Estimated by a model fitted to DFT

| Formula | Space group | Case | Functional | Remark | Result |
|---|---|---|---|---|---|
| monoclinic HfO2 | - | complex of Sc replacing a Hf atom and a Si_Hf substitution | surrogate HSE06 | shallow levels aren't counted | +1/0 charge-state transition energy above the VBM 0.5 eV |
| quartz-type GeO2 | - | Si in place of one Ge atom next to W on the Ge site | ML-predicted HSE06 | - | neutral complex dissociation energy 0.09 eV |
| CdTe | F-43m | Zr migration by the vacancy mechanism, zinc-blende, on Cd's site, paired with a vacancy of Cd, charge -2 | surrogate r2SCAN | - | activation energy for migration 1.35 eV |
| zinc-blende ZnS | - | Lu at a Zn site paired with an extra, interstitial Mn atom | ML-predicted HSE06 | - | binding energy associated with Lu_Zn(+1) + Mn_i(+1) → Lu_Zn–Mn_i(+2) -0.13 eV |
| wurtzite BeO | - | nearest-neighbour pair of interstitial Fe and one Cr atom in an interstitial position | ML-predicted HSE06 | shallow levels aren't counted | -1/-2 ionization level above the VBM 8.51 eV |
| Si | - | Zr on interstitial sites [+1], diamond-cubic | estimated r2SCAN | - | diffusion barrier 2.36 eV |
| monoclinic ZrO2 | P21/c | Y on the Zr site beside Ba in place of one Zr atom | ML-HSE06 | shallow levels aren't counted | 0/-1 ionization level above the VBM 0.82 eV |
| tetragonal SrTiO3 | I4/mcm | Mn at an interstitial site directly beside the Re_Ti substitutional defect | ML-estimated HSE06 | - | stabilization energy of the pair in Re_Ti(+3) + Mn_i(+3) → Re_Ti–Mn_i(+6) -0.18 eV |
| SnO2 | P42/mnm | silicon migration by the interstitial mechanism, rutile, charge +2 | ML-estimated HSE06 | - | migration barrier 0.99 eV |
| rutile TiO2 | P42/mnm | As on the O sublattice as a nearest neighbour of Zn substituting for Ti | ML-HSE06 | - | binding energy (positive if they attract) (As_O(-1) + Zn_Ti(-2) → As_O–Zn_Ti(-3)) 0.2 eV |
| Sc2O3 | Ia-3 | Mn_Sc–V_Sc complex in the -3 charge state, bixbyite | ML-r2SCAN | - | migration barrier 2.26 eV |
| 3C-SiC | - | O interstitial, q = -2 | ML-r2SCAN | - | migration barrier 2.9 eV |